Values estimated by a neural network for materials that may not exist (not calculations)

We ran an ML model of a dielectric-dependent hybrid+SOC on the interface of β-AlxIn1−xGaO3 (x = 0.75) with β-Al1.25In0.5Ga0.25O3, pseudomorphic on β-Al0.5Ga1.5O3(001) (remark: this method failed a lab check) and found that its hole barrier from the first layer into the second is 0.03 eV.
When Y3TmTe4 [No. 115] is calculated with ML-r2SCAN+rVV10 (remark: without LO-TO splitting), the highest zone-center phonon frequency is 178 cm-1.
We ran ML-HSE06+SOC on the interface of InxGa1−xAs (x = 0.8125) with In0.5625Ga0.4375As0.9375P0.0625, pseudomorphic on InP(001) (remark: this method failed a lab check) and found that its hole barrier from the first layer into the second is 0.10 eV.
When the interface of BaZrxTi1−xO3 (x = 0.75) with KTaO3, pseudomorphic on KTaO3(001) is calculated with an ML model of a dielectric-dependent hybrid+SOC (remark: this method failed a lab check), the hole barrier from the first layer into the second is -0.02 eV.
We ran ML-r2SCAN on Ca3NiPo4O12 [No. 123] (remark: without LO-TO splitting) and found that its highest zone-center phonon frequency is 649 cm-1.
When IrW on amorphous ZrO2 is calculated with ML-r2SCAN (remark: a learned potential made the glass), the unrelaxed work of separation is 3.04 J/m².
We ran ML-r2SCAN+rVV10 on Cd(0001) on Ti-ended Ti2AlC(0001) (211 MAX structure) (remark: this method failed a lab check) and found that its work of separation is 2.97 J/m².
We ran an ML model of a dielectric-dependent hybrid+SOC on β-Al0.25In0.25Ga1.5O3/β-Al1.25Ga0.75O3 on β-Ga2O3(010) (remark: this method failed a lab check) and found that its electron barrier from the first layer into the second is 1.29 eV.